At the ML-HSE06+SOC level, Al0.375Ga0.625As/Al0.9375Ga0.0625As0.3125P0.6875, (110) orientation, at the in-plane lattice constant of GaAs (remark: this method failed a lab check) shows a valence band lineup (Al0.375Ga0.625As measured from Al0.9375Ga0.0625As0.3125P0.6875) of 0.55 eV.
At the ML-r2SCAN+rVV10 level, a neutral selenium vacancy defect in ZnBe3Se4 (zinc beryllium selenide) [#121] (Se-rich chemical potentials) shows an energy of formation of 4.24 eV.
According to ML-r2SCAN and HSE06, Ac2Cr2Ru2SF16 [#4] has a total (electronic + ionic) dielectric constant of 7.9.
According to an ML model of a learned potential, aluminum silicon oxynitride glass (Si/(Al+Si) = 0.41, N/(N+O) = 0.3) has a volumetric mass density of 2.82 g/cm3.
At the ML-HSE06 level, K3Gd3SiSe2S6 [#194] shows an estimated band gap of 2.46 eV.
At the ML-HSE06 level, Sr9YbTc2Sb4O10 [#82] shows an estimated band gap of 0.53 eV.
According to ML-r2SCAN+rVV10, ordered K1.2Na0.8ZnSe2 [#72] has an electron band mass of 0.255 m_0.
At the ML-r2SCAN level, the (010) surface of LuSrGe3 [Cmcm] shows a γ_surf of 0.51 J/m^2.
At the ML-r2SCAN level, a (01-12)-oriented surface of Mo4Ru intermetallic [#166] shows a work function φ of 4.21 eV.
At the ML-r2SCAN level, W2Co21C6 (tungsten cobalt carbide) [#225] shows an orientation-averaged linear expansion coefficient α(300 K) of 9.4 ppm/K.
At the ML-RPBE level, a Ni6Zn2CN(100) slab [#38] shows a RPBE adsorption energy of H of -0.37 eV.
At the ML-r2SCAN with HSE06 band edges level, magnesium substituting for scandium in SrSc2(SeO3)4 [#2] (remark: further charges may be stable) shows a (+1/0) level relative to the valence band maximum of 0.74 eV.